Surrogate-model predictions

- Ru(0001)/YTaO4(010) (M′-fergusonite structure): ML-predicted r2SCAN+rVV10 (remark: this method failed a lab check: a work of adhesion's change between two substrates) W_sep 1 J m⁻²
- P6_3/mcm Zr5Si3(0001)/Fd-3m Si(111): ML-predicted r2SCAN+rVV10 (remark: this method failed a lab check: work of separation) W_sep 3.3 J m⁻²
- Fd-3m LaRh2(110)/Pnma Ru2Si(010): ML-predicted r2SCAN+rVV10 W_sep 3.73 J m⁻²
- Au(111)/SnO2(100) (rutile structure): ML-predicted r2SCAN+rVV10 (remark: this method failed a lab check: a work of adhesion's change between two substrates) W_sep 0.78 J m⁻²